Estimates, from a fitted model

For each compound: ML-estimated average volume per atom [Å³]; ML-estimated thermal conductivity [W/(cm K)]; ML-estimated shear modulus [GPa]
Li3B6O10F, 9.48, 0.0273, 40.9
SbAgBrF3, 19.08, 0.00372, 9.5
Al2O0.01N2.99, 9.64, 0.274, 138
CoH2C6O4, 13.10, 0.0395, 9.5
Ge0.95Pt0.05F2, 16.04, 0.0140, 10.3
KCoH4Cl3O2 [Pcca], 15.19, 0.0146, 11.0
Mn7H4N3OTl, 10.96, 0.0481, 51
Eu3In15Ni2, 23.9, 0.261, 27.3
CoH7P6N2BrGe3, 15.74, 0.0253, 16.3
TlFeC3NS4, 22.2, 0.0161, 8.8
K4B5NO10, 13.76, 0.0181, 17.9
Dy2Zn3Ge6, 19.17, 0.125, 45.0
KBr3, 33.5, 0.0057, 4.73
SrGe3SnO9, 14.20, 0.0259, 41.6
CsFeI3, 38.9, 0.0060, 6.2
KCuAsO4, 14.91, 0.0281, 21.9